| Compound | Theory | Remark | Formation energy [eV/atom] |
|---|---|---|---|
| amorphous Ti56As25B19 oxide | ML-r2SCAN+rVV10 | a learned potential made the glass | -2.7 |
| glassy Al<sub>0.68</sub>B<sub>0.2</sub>Si<sub>0.12</sub>O<sub>0.85</sub>N<sub>0.48</sub> | ML-r2SCAN+rVV10 | a learned potential made the glass | -2.3 |
| glassy ZnO–Al<sub>2</sub>O<sub>3</sub> (67.5 mol% ZnO, 32.5 mol% Al<sub>2</sub>O<sub>3</sub>) | ML-r2SCAN+rVV10 | a learned potential made the glass | -2.5 |
| glassy Te<sub>50</sub>S<sub>20</sub>Ge<sub>19</sub>Si<sub>11</sub> | ML-r2SCAN+rVV10 | a learned potential made the glass | -0.1 |
| glassy Zn<sub>41</sub>Se<sub>37</sub>In<sub>22</sub> | ML-r2SCAN+rVV10 | a learned potential made the glass | -0.5 |
| amorphous W75Ni25 | ML-r2SCAN | a learned potential made the glass | 0.3 |
| amorphous Ge64Mo36 oxide | ML-r2SCAN+rVV10 | a learned potential made the glass | -1.9 |
| amorphous Sn55In37Zn8 oxide | ML-r2SCAN+rVV10 | a learned potential made the glass | -1.8 |